Surrogate-model predictions for known or invented materials:

[ML-HSE06 + spin-orbit coupling] Ge/GaAsSb (Sb fraction 0.25) heterostructure, coherently strained to (001)-oriented In₀.₄₂₅Ga₀.₅₇₅As (remark: this method failed a lab check): hole barrier from the first layer into the second = 0.37 eV
[ML-HSE06 + spin-orbit coupling] In₀.₂₅Al₀.₇₅As₀.₃₁₂₅P₀.₆₈₇₅/GaAsSb (Sb fraction 0.5) heterostructure, coherently strained to (001)-oriented GaAs (remark: this method failed a lab check): hole barrier from the first layer into the second = -1.35 eV
[ML-HSE06 + spin-orbit coupling] AlAs0.875P0.125/Ge on In0.25Ga0.75P(110) (remark: this method failed a lab check): hole barrier from the first layer into the second = -1.35 eV
[ML-HSE06 + spin-orbit coupling] InGaSb (In fraction 0.1875)/In₀.₄₃₇₅Al₀.₄₃₇₅Ga₀.₁₂₅Sb heterostructure, coherently strained to (001)-oriented In₀.₆₂₅Ga₀.₃₇₅Sb (remark: this method failed a lab check): hole barrier from the first layer into the second = 0.29 eV
[ML-HSE06 + spin-orbit coupling] GaAs/GaAsP (P fraction 0.625) heterostructure, coherently strained to (001)-oriented InP (remark: this method failed a lab check): hole barrier from the first layer into the second = 0.12 eV
[ML-HSE06 + spin-orbit coupling] GaAsSb (Sb fraction 0.3125)/AlGaAs (Al fraction 0.125) heterostructure, coherently strained to (001)-oriented AlAs₀.₈₇₅Sb₀.₁₂₅ (remark: this method failed a lab check): hole barrier from the first layer into the second = 0.41 eV
[ML-HSE06 + spin-orbit coupling] MgS/CdMgS (Cd fraction 0.25) heterostructure, coherently strained to (001)-oriented InP (remark: this method failed a lab check): hole barrier from the first layer into the second = -0.28 eV
[ML-HSE06 + spin-orbit coupling] CdSe/Al₀.₀₆₂₅Ga₀.₉₃₇₅As₀.₇₅Sb₀.₂₅ heterostructure, coherently strained to (001)-oriented Zn₀.₁₂₅Cd₀.₈₇₅Se (remark: this method failed a lab check): hole barrier from the first layer into the second = -1.14 eV
[ML-HSE06 + spin-orbit coupling] Si₀.₂₅Ge₀.₆₅₆₂₅Sn₀.₀₉₃₇₅/Al₀.₁₈₇₅Ga₀.₈₁₂₅As₀.₇₅P₀.₂₅ heterostructure, coherently strained to (110)-oriented AlP₀.₆₂₅Sb₀.₃₇₅ (remark: this method failed a lab check): hole barrier from the first layer into the second = 0.64 eV
[ML-HSE06 + spin-orbit coupling] Al₀.₈₇₅Ga₀.₁₂₅As₀.₅P₀.₅/GaP heterostructure, coherently strained to (001)-oriented GaP (remark: this method failed a lab check): hole barrier from the first layer into the second = -0.12 eV
[ML-HSE06 + spin-orbit coupling] SiGe (Ge fraction 0.4375)/SiGe (Ge fraction 0.65625) heterostructure, coherently strained to (110)-oriented Ge (remark: this method failed a lab check): hole barrier from the first layer into the second = -0.12 eV
[ML-HSE06 + spin-orbit coupling] GaP/AlGaSb (Al fraction 0.125) heterostructure, coherently strained to (001)-oriented InP (remark: this method failed a lab check): hole barrier from the first layer into the second = -0.82 eV
[ML-HSE06 + spin-orbit coupling] InAlAs (In fraction 0.1875)/InP heterostructure, coherently strained to (001)-oriented InAs₀.₅P₀.₅ (remark: this method failed a lab check): hole barrier from the first layer into the second = 0.13 eV
[ML-HSE06 + spin-orbit coupling] InP/In₀.₈₇₅Al₀.₁₂₅As₀.₁₈₇₅P₀.₈₁₂₅ heterostructure, coherently strained to (110)-oriented InP (remark: this method failed a lab check): hole barrier from the first layer into the second = -0.05 eV
[ML-HSE06 + spin-orbit coupling] In₀.₅Ga₀.₅As₀.₃₁₂₅P₀.₆₈₇₅/In₀.₈₁₂₅Al₀.₁₈₇₅As₀.₀₆₂₅P₀.₉₃₇₅ heterostructure, coherently strained to (001)-oriented GaAs (remark: this method failed a lab check): hole barrier from the first layer into the second = 0.17 eV
[ML-HSE06 + spin-orbit coupling] In₀.₀₆₂₅Al₀.₆₈₇₅Ga₀.₂₅As/In₀.₆₈₇₅Ga₀.₃₁₂₅As₀.₆₈₇₅Sb₀.₃₁₂₅ heterostructure, coherently strained to (001)-oriented GaAs (remark: this method failed a lab check): hole barrier from the first layer into the second = -1.05 eV
[ML-HSE06 + spin-orbit coupling] AlGaN (Al fraction 0.625)/InAlN (In fraction 0.25) heterostructure, coherently strained to (0001)-oriented Al₀.₁₂₅Ga₀.₈₇₅N (remark: this method failed a lab check): hole barrier from the first layer into the second = -0.22 eV
[ML-HSE06 + spin-orbit coupling] In₀.₈₇₅Al₀.₁₂₅As₀.₁₂₅P₀.₈₇₅/AlGaAs (Al fraction 0.5625) heterostructure, coherently strained to (110)-oriented CdS (remark: this method failed a lab check): hole barrier from the first layer into the second = -0.28 eV
[ML-HSE06 + spin-orbit coupling] InAsP (P fraction 0.5)/Hg₀.₀₆₂₅Zn₀.₈₁₂₅Mg₀.₁₂₅Te heterostructure, coherently strained to (001)-oriented InP (remark: this method failed a lab check): hole barrier from the first layer into the second = -0.26 eV
[ML-HSE06 + spin-orbit coupling] SiGe (Ge fraction 0.03125)/Si₀.₆₈₇₅Ge₀.₁₈₇₅Sn₀.₁₂₅ heterostructure, coherently strained to (001)-oriented GaAs (remark: this method failed a lab check): hole barrier from the first layer into the second = -0.21 eV
[ML-HSE06 + spin-orbit coupling] In₀.₃₇₅Al₀.₃₇₅Ga₀.₂₅As₀.₆₂₅P₀.₃₇₅/In₀.₅Al₀.₅As₀.₇₅P₀.₂₅ heterostructure, coherently strained to (001)-oriented InP (remark: this method failed a lab check): hole barrier from the first layer into the second = 0.10 eV
[ML-HSE06 + spin-orbit coupling] Zn0.9375Cd0.0625S0.1875Se0.8125/AlP on Ge(110) (remark: this method failed a lab check): hole barrier from the first layer into the second = -0.22 eV
[ML-HSE06 + spin-orbit coupling] MgS0.3125Se0.6875/Al0.25Ga0.75As0.0625Sb0.9375 on InP(001) (remark: this method failed a lab check): hole barrier from the first layer into the second = -2.49 eV
[ML-HSE06 + spin-orbit coupling] GaAs/ZnMgSe (Zn fraction 0.8125) heterostructure, coherently strained to (110)-oriented GaP₀.₆₈₇₅Sb₀.₃₁₂₅ (remark: this method failed a lab check): hole barrier from the first layer into the second = 1.09 eV
[ML-HSE06 + spin-orbit coupling] AlGaAs (Al fraction 0.3125)/In₀.₁₈₇₅Al₀.₅Ga₀.₃₁₂₅As₀.₃₇₅P₀.₆₂₅ heterostructure, coherently strained to (001)-oriented InP (remark: this method failed a lab check): hole barrier from the first layer into the second = 0.30 eV
[ML-HSE06 + spin-orbit coupling] HgZnSe (Hg fraction 0.5)/InAlAs (In fraction 0.25) heterostructure, coherently strained to (001)-oriented InP (remark: this method failed a lab check): hole barrier from the first layer into the second = -0.19 eV
[ML-HSE06 + spin-orbit coupling] In₀.₁₂₅Ga₀.₈₇₅As₀.₆₈₇₅P₀.₃₁₂₅/AlGaAs (Al fraction 0.375) heterostructure, coherently strained to (001)-oriented AlAs₀.₂₅P₀.₇₅ (remark: this method failed a lab check): hole barrier from the first layer into the second = 0.10 eV
[ML-HSE06 + spin-orbit coupling] ZnCdSe (Zn fraction 0.25)/InGaAs (In fraction 0.4375) heterostructure, coherently strained to (001)-oriented InP (remark: this method failed a lab check): hole barrier from the first layer into the second = -0.78 eV
[ML-HSE06 + spin-orbit coupling] InGaP (In fraction 0.75)/InAlAs (In fraction 0.4375) heterostructure, coherently strained to (001)-oriented InP (remark: this method failed a lab check): hole barrier from the first layer into the second = -0.07 eV
[ML-HSE06 + spin-orbit coupling] In₀.₂₅Al₀.₇₅As₀.₁₈₇₅P₀.₈₁₂₅/GaP heterostructure, coherently strained to (001)-oriented GaAs (remark: this method failed a lab check): hole barrier from the first layer into the second = -0.45 eV
[ML-HSE06 + spin-orbit coupling] In₀.₃₁₂₅Ga₀.₆₈₇₅As₀.₃₇₅Sb₀.₆₂₅/In₀.₇₅Al₀.₂₅As₀.₇₅Sb₀.₂₅ heterostructure, coherently strained to (001)-oriented InAs (remark: this method failed a lab check): hole barrier from the first layer into the second = 0.33 eV
[ML-HSE06 + spin-orbit coupling] Ge0.875Sn0.125/Si0.28125Ge0.59375Sn0.125 on Si0.75Ge0.25(001) (remark: this method failed a lab check): hole barrier from the first layer into the second = 0.26 eV